Ta₂CoNi₆ [C2/m]; ML-r²SCAN; ωp,min 2.4 eV
NpNi₂Si₂ [I4/mmm]; ML-r²SCAN; ωp,min 3.1 eV
Sm₅Mg₃₅Ga₁₀Sb₁₄ [I4/mmm]; ML-r²SCAN; ωp,min 0.9 eV
Zr₃Ru₂Zn₃ [Imm2]; ML-r²SCAN; ωp,min 2.6 eV
V₂Pd₃Pt [Cmmm]; ML-r²SCAN; ωp,min 2.6 eV
AuIn₂S [R3̄m]; ML-r²SCAN; ωp,min 4.8 eV
Pt6Ag5S [Pnma]; ML-r²SCAN; ωp,min 2.6 eV
ThScRuSi2 [I-4m2]; ML-r²SCAN; ωp,min 2.9 eV
Y3Co2In7 [Cmmm]; ML-r²SCAN; ωp,min 1.7 eV
Y6GeAs2 [P-62m]; ML-r²SCAN+rVV10; ωp,min 1.5 eV
CaAl₃ [R3̄m]; ML-r²SCAN; ωp,min 4.0 eV
Rh₃Ga₂Al [P4/mmm]; ML-r²SCAN; ωp,min 4.6 eV